Estimated by a model fitted to DFT

{"formula": "monoclinic ZrO2", "case": "H at an interstitial site next to the Cu_i defect", "xc": "ML-estimated HSE06", "binding energy at E_F = mid-gap [eV]": 0.07}
{"formula": "beta-Ga2O3", "sg": "C2/m", "case": "C_O-Mo_Ga complex", "xc": "surrogate HSE06", "binding energy (positive if they attract) (C_O(-1) + Mo_Ga(0) → C_O–Mo_Ga(-1)) [eV]": 1.1}